Machine-learning estimates, not calculations

wurtzite ZnO, Cd on the Zn sublattice paired with Al occupying one Zn site at nearest-neighbour distance | surrogate HSE06 | charge-conserving binding energy for Al_Zn(+1) + Cd_Zn(0) → Al_Zn–Cd_Zn(+1): 0.09 eV
monoclinic HfO2 (P21/c), Nb on Hf's site next to P on Hf's site | ML-HSE06 | binding energy with pair and constituents neutral: 0.43 eV
beta-gallium oxide (C2/m, monoclinic), defect pair of Mo substituting for Ga and the vanadium interstitial | ML-predicted HSE | binding energy (positive if they attract) (between neutral defects): 0.7 eV
low quartz (silica), defect pair of a Zn-for-Si substitution and an interstitial vanadium atom | estimated hybrid DFT (HSE06) | binding energy Eb (neutral defects, positive = bound): 8.02 eV
wurtzite AlN (P63mc), Sb substituting for Al immediately neighbouring an interstitial O atom | ML-estimated HSE06 | charge-neutral pair binding energy: 3.73 eV
alpha-Al2O3 (R-3c), Ca on Al's site next to Fe on Al's site | surrogate HSE06 | binding energy (attraction positive) for Ca_Al(-1) + Fe_Al(+1) → Ca_Al–Fe_Al(0): 0.89 eV
monoclinic ZrO2, complex of Be replacing a Zr atom and C at an O site | ML-predicted HSE06 | Fermi-level-dependent binding energy at the conduction band's bottom: -0.81 eV